MgAl2CdGa2Sn2As8 (space group R3) | ML-r2SCAN with spin–orbit coupling | valence spin splitting: 0.1 meV
Cu2InGaTe4 (space group I-42m) | ML-r2SCAN with spin–orbit coupling | valence spin splitting: 0.0 meV
AcMg$_{3}$P$_{3}$ (space group R-3, no. 148) | ML-r2SCAN with spin–orbit coupling | valence spin splitting: 0.0 meV
Li$_{2}$TcI$_{6}$ (space group P-1, no. 2) | ML-r2SCAN with spin–orbit coupling | valence spin splitting: 0.0 meV
GaBN$_{2}$ (space group P-4m2, no. 115) | ML-r2SCAN with spin–orbit coupling | valence spin splitting: 0.0 meV
SrBiAlTe$_{4}$ (space group P2$_{1}$/m, no. 11) | ML-r2SCAN with spin–orbit coupling | valence spin splitting: 0.0 meV
Ag$_{8}$Ge$_{4}$Sb$_{2}$Te$_{15}$ (space group P-1, no. 2) | ML-r2SCAN with spin–orbit coupling | valence spin splitting: 0.0 meV
Mg(IO3)2 (space group C2/c) | ML-r2SCAN with spin–orbit coupling | valence spin splitting: 0.0 meV
NbF$_{5}$ (space group P2$_{1}$2$_{1}$2$_{1}$, no. 19) | ML-r2SCAN with spin–orbit coupling | valence spin splitting: 1.6 meV
KCaCoH6 (space group F-43m) | ML-r2SCAN with spin–orbit coupling | valence spin splitting: 3.6 meV
SnAlBrF$_{4}$ (space group C2/m, no. 12) | ML-r2SCAN with spin–orbit coupling | valence spin splitting: 0.0 meV
BaLu$_{4}$MgSe$_{2}$O$_{7}$ (space group P6$_{3}$/mmc, no. 194) | ML-r2SCAN with spin–orbit coupling | valence spin splitting: 0.0 meV
Cs$_{3}$Ba$_{3}$InH$_{3}$Cl$_{15}$ (space group Cm, no. 8) | ML-r2SCAN with spin–orbit coupling | valence spin splitting: 0.3 meV
SrZnOS (space group P2$_{1}$2$_{1}$2$_{1}$, no. 19) | ML-r2SCAN with spin–orbit coupling | valence spin splitting: 0.1 meV
Na$_{2}$Ag$_{4}$PbBr$_{8}$ (space group Pmma, no. 51) | ML-r2SCAN with spin–orbit coupling | valence spin splitting: 0.0 meV
Nd$_{3}$Ag$_{3}$HfSe$_{8}$ (space group R-3m, no. 166) | ML-r2SCAN with spin–orbit coupling | valence spin splitting: 0.0 meV
O$_{4}$HfP$_{4}$ (space group P4$_{2}$/nmc, no. 137) | ML-r2SCAN with spin–orbit coupling | valence spin splitting: 0.0 meV
Hg2PBrCl (space group C2/m) | ML-r2SCAN with spin–orbit coupling | valence spin splitting: 0.0 meV
Ag2Zn3(SO3)4 (space group C2/c) | ML-r2SCAN with spin–orbit coupling | valence spin splitting: 0.0 meV
BiAs$_{3}$S$_{6}$ (space group P2$_{1}$/m, no. 11) | ML-r2SCAN with spin–orbit coupling | valence spin splitting: 0.0 meV
Cs$_{2}$Ca$_{3}$S$_{4}$ (space group P-1, no. 2) | ML-r2SCAN with spin–orbit coupling | valence spin splitting: 0.0 meV
CsScMo$_{2}$O$_{8}$ (space group P-3m1, no. 164) | ML-r2SCAN with spin–orbit coupling | valence spin splitting: 0.0 meV
YSbBr$_{6}$ (space group C2, no. 5) | ML-r2SCAN with spin–orbit coupling | valence spin splitting: 50.3 meV
Ra$_{3}$NiNb$_{2}$O$_{9}$ (space group P-3m1, no. 164) | ML-r2SCAN with spin–orbit coupling | valence spin splitting: 0.0 meV